Machine-learning estimates, not calculations

At the ML-estimated r²SCAN+rVV10 level, MnSb(101̄1) (P6₃/mmc) on top of Mg(101̄0) (P6₃/mmc) shows a work of separation of 1.7 J/m².
According to ML-estimated r²SCAN+rVV10, TiAl(110) (P4/mmm) on top of ZnS(101̄0) (P6₃mc) [4H polytype] (remark: this method failed a lab check: work of separation) has a work of separation of 1.4 J/m².
At the ML-estimated r²SCAN+rVV10 level, In(101) (I4/mmm) on top of CuI(110) (F4̄3m) (remark: this method failed a lab check: work of separation) shows a work of separation of 0.5 J/m².
According to ML-estimated r²SCAN+rVV10, Nb₂B₃(010) (Cmcm) on top of Ba₃SnO(110) (Pm3̄m) has a work of separation of 1.3 J/m².
At the ML-estimated r²SCAN+rVV10 level, P63/mmc Ti2AlC(0001) on I4/mmm TiGa3(001) shows a work of separation of 4.3 J/m².
According to ML-estimated r²SCAN+rVV10, Mo₃Si(100) (Pm3̄n) on top of CaAg(010) (Cmcm) has a work of separation of 2.3 J/m².
At the ML-estimated r²SCAN+rVV10 level, Pb₃O₄(110) (Pbam) on top of Ca₃GeO(110) (Imma) shows a work of separation of 1.8 J/m².
According to ML-estimated r²SCAN+rVV10, P6/mmm BaAg5(11-21) on Cmc21 Zn2PN3(100) (remark: this method failed a lab check: work of separation) has a work of separation of 1.2 J/m².
According to ML-estimated r²SCAN+rVV10, MoS₂(0001) (R3m) on top of C(111) (Fd3̄m) has a work of separation of 0.9 J/m².
At the ML-estimated r²SCAN+rVV10 level, TiSi₂(001) (Fddd) on top of LaRh(010) (Cmcm) shows a work of separation of 2.3 J/m².
According to ML-estimated r²SCAN+rVV10, Ga(100) (Cmce) on top of KErS₂(101̄4) (R3̄m) (remark: this method failed a lab check: work of separation) has a work of separation of 0.7 J/m².
According to ML-estimated r²SCAN+rVV10, Ta(111) (Im3̄m) on top of Ti₂GaC(0001) (P6₃/mmc) has a work of separation of 4 J/m².
According to ML-estimated r²SCAN+rVV10, R-3c Cr2O3(01-12) on Cmc21 Si2N2O(110) has a work of separation of 3.1 J/m².
According to ML-estimated r²SCAN+rVV10, HfO₂(100) (Pca2₁) on top of AlN(101̄0) (P6₃mc) has a work of separation of 2.3 J/m².
According to ML-estimated r²SCAN+rVV10, CaBr₂(010) (Pnnm) on top of AgInO₂(011̄2) (R3̄m) has a work of separation of 0.9 J/m².
At the ML-estimated r²SCAN+rVV10 level, Ac(111) (Fm3̄m) on top of MoN(101̄0) (P6₃mc) shows a work of separation of 2.6 J/m².
At the ML-estimated r²SCAN+rVV10 level, YPd₃(111) (Pm3̄m) on top of TaN(101̄0) (P6̄2m) shows a work of separation of 4.2 J/m².
At the ML-estimated r²SCAN+rVV10 level, PrN(100) (Fm3̄m) on top of SrCO₃(101) (Pnma) shows a work of separation of 0.6 J/m².
At the ML-estimated r²SCAN+rVV10 level, TiSe(101̄0) (P6₃/mmc) on top of V₃Ge(110) (Pm3̄n) shows a work of separation of 3.2 J/m².
At the ML-estimated r²SCAN+rVV10 level, AlTi₄N₃(0001) (P6₃/mmc) on top of 6H SiC(101̄0) (remark: this method failed a lab check: work of separation) shows a work of separation of 5.5 J/m².
According to ML-estimated r²SCAN+rVV10, Zr₂InN(0001) (P6₃/mmc) on top of Pd(111) (Fm3̄m) has a work of separation of 5.4 J/m².
At the ML-estimated r²SCAN+rVV10 level, P6/mmm CoSn(20-21) on R-3c Ga2O3(10-11) (remark: this method failed a lab check: work of separation) shows a work of separation of 1.6 J/m².
At the ML-estimated r²SCAN+rVV10 level, the Ag(111)/baddeleyite-structured HfO₂(1̄11) interface (remark: this method failed a lab check: a work of adhesion's change between two substrates) shows a work of separation of 0.8 J/m².
According to ML-estimated r²SCAN+rVV10, the Ir(001)/MgF₂(100) interface (remark: this method failed a lab check: a work of adhesion's change between two substrates) has a work of separation of 0.5 J/m².
According to ML-estimated r²SCAN+rVV10, Au(100) (Fm3̄m) on top of Y₅Ge₃(101̄0) (P6₃/mcm) has a work of separation of 3.3 J/m².
At the ML-estimated r²SCAN+rVV10 level, Nb₅B₆(010) (Cmmm) on top of Ir(110) (Fm3̄m) shows a work of separation of 5.6 J/m².
According to ML-estimated r²SCAN+rVV10, the K(110)/polar orthorhombic hafnia-structured ZrO₂(110) interface (remark: this method failed a lab check: a work of adhesion's change between two substrates) has a work of separation of 0.6 J/m².
According to ML-estimated r²SCAN+rVV10, Au(111) on HfSi2(101) (C49 structure) (remark: this method has passed no lab check, and failed one on pairs that react) has a work of separation of 2.5 J/m².
At the ML-estimated r²SCAN+rVV10 level, Nb₂B₃(111) (Cmcm) on top of Yb(111) (Fm3̄m) shows a work of separation of 2.4 J/m².
According to ML-estimated r²SCAN+rVV10, Sb₂Te₃(0001) (R3̄m) on top of HfS₂(0001) (P3̄m1) has a work of separation of 0.3 J/m².
According to ML-estimated r²SCAN+rVV10, YSi₂(101̄1) (P6/mmm) on top of MoO₂(100) (P4₂/mnm) has a work of separation of 1.5 J/m².
According to ML-estimated r²SCAN+rVV10, the Ru(0001)/TiO2-terminated BaTiO₃(001) interface (remark: this method failed a lab check: a work of adhesion's change between two substrates) has a work of separation of 2.2 J/m².